Machine-learning estimates, not calculations

[ML-predicted HSE06] ceria (CeO2) [Fm-3m], Ge on Ce's site next to N on O's site: binding energy in the neutral charge state = 0.71 eV
[surrogate HSE06] α-Al2O3, single Co interstitial with Y on the Al sublattice as its nearest neighbour: binding energy when E_F lies at the valence band's top = -0.1 eV
[ML-predicted HSE06] monoclinic HfO2, nearest-neighbor pair of titanium in place of one hafnium atom and rhenium at a hafnium site: fixed-charge binding energy (q = +3) = 0.24 eV
[surrogate HSE06] Hf0.5Zr0.5O2 in hafnia's polar orthorhombic form, with Hf and Zr in alternate (001) planes, N on O's site next to Si on Zr's site: binding energy (attraction positive) for N_O(+3) + Si_Zr(0) → N_O–Si_Zr(+3) = 2.14 eV